Estimated by a model fitted to DFT

Calculations on Pm-3m HoMg(110) on I4/mcm Ir3Si(101) with surrogate r2SCAN+rVV10 yield an ideal work of separation of 4.14 J/m^2.
Calculations on Pt2B(0001) [P6_3/mmc] on a Hf3AlN(001) [Cmcm] substrate with surrogate r2SCAN+rVV10 yield an ideal work of separation of 4.36 J/m^2.
With surrogate r2SCAN+rVV10, we obtain for PtCoO2(0001) [R-3m] on an AlF3(0001) [R-3c] substrate (remark: this method failed a lab check: work of separation) an ideal work of separation of 1.23 J/m^2.
With surrogate r2SCAN+rVV10, we obtain for Na(110) [Im-3m] on an AlO2H(100) [Pnma] substrate (remark: this method failed a lab check: work of separation) an ideal work of separation of 0.42 J/m^2.
With surrogate r2SCAN+rVV10, we obtain for the AgMg(110)–anti-rutile-structured Ti2N(111) interface (remark: this method has passed no lab check, and failed one on pairs that react) an ideal work of separation of 2.14 J/m^2.
With surrogate r2SCAN+rVV10, we obtain for MgI2(0001) [P-3m1] on a Bi2Te2S(0001) [R-3m] substrate an ideal work of separation of 0.23 J/m^2.
Calculations on Nb3Se4(10-10) [P6_3/m] on a ZrO2(100) [P4_2/nmc] substrate with surrogate r2SCAN+rVV10 (remark: this method failed a lab check: work of separation) yield an ideal work of separation of 1.55 J/m^2.
With surrogate r2SCAN+rVV10, we obtain for P42/nmc HfO2(100) on P63/mmc BaAgSb(10-10) an ideal work of separation of 0.87 J/m^2.
With surrogate r2SCAN+rVV10, we obtain for NiB(010) [Cmcm] on a K2O(111) [Fm-3m] substrate (remark: this method failed a lab check: work of separation) an ideal work of separation of 0.57 J/m^2.
Calculations on Ta2Si(112) [I4/mcm] on a Pd4S(100) [P-42_1c] substrate with surrogate r2SCAN+rVV10 yield an ideal work of separation of 4.69 J/m^2.
With surrogate r2SCAN+rVV10, we obtain for TaN(10-11) [P-62m] on a Bi(01-12) [R-3m] substrate an ideal work of separation of 1.39 J/m^2.
Calculations on WSi2(001) [I4/mmm] on a HfTe3(001) [P2_1/m] substrate with surrogate r2SCAN+rVV10 yield an ideal work of separation of 0.95 J/m^2.
With surrogate r2SCAN+rVV10, we obtain for YSi2(10-11) [P6/mmm] on a LiNbO2(0001) [P6_3/mmc] substrate (remark: this method failed a lab check: work of separation) an ideal work of separation of 0.61 J/m^2.
Calculations on P6/mmm NbAu2(11-20) on Pnma Sb2Se3(100) with surrogate r2SCAN+rVV10 (remark: this method failed a lab check: work of separation) yield an ideal work of separation of 1.68 J/m^2.
With surrogate r2SCAN+rVV10, we obtain for C(0001) [P6_3/mmc] on a NaF(100) [Fm-3m] substrate (remark: this method failed a lab check: work of separation) an ideal work of separation of 0.26 J/m^2.
Calculations on P-3m1 HfTe2(0001) on P21/m Ta2Se3(10-1) with surrogate r2SCAN+rVV10 yield an ideal work of separation of 0.33 J/m^2.
Calculations on ScAl3(100) [Pm-3m] on a LiI(110) [Fm-3m] substrate with surrogate r2SCAN+rVV10 (remark: this method failed a lab check: work of separation) yield an ideal work of separation of 0.44 J/m^2.
Calculations on La(100) [Fm-3m] on a Mg(10-11) [P6_3/mmc] substrate with surrogate r2SCAN+rVV10 yield an ideal work of separation of 1.55 J/m^2.
With surrogate r2SCAN+rVV10, we obtain for LaMg(110) [Pm-3m] on a LiO(11-20) [P6_3/mmc] substrate (remark: this method failed a lab check: work of separation) an ideal work of separation of 6.17 J/m^2.
With surrogate r2SCAN+rVV10, we obtain for Zr3Te(110) [I-4] on a ZnSe(110) [F-43m] substrate (remark: this method failed a lab check: work of separation) an ideal work of separation of 2.73 J/m^2.
Calculations on Fe3Al(110) [Fm-3m] on a ZrAl3(101) [I4/mmm] substrate with surrogate r2SCAN+rVV10 yield an ideal work of separation of 3.16 J/m^2.
Calculations on CaAg(010) [Cmcm] on a NbAu2(10-11) [P6/mmm] substrate with surrogate r2SCAN+rVV10 yield an ideal work of separation of 2.13 J/m^2.
Calculations on Cu15Si4(110) [I-43d] on a Sc2O3(110) [Ia-3] substrate with surrogate r2SCAN+rVV10 (remark: this method failed a lab check: work of separation) yield an ideal work of separation of 1.63 J/m^2.
Calculations on NbTe4(100) [P4/mcc] on a Rh(110) [Fm-3m] substrate with surrogate r2SCAN+rVV10 yield an ideal work of separation of 2.4 J/m^2.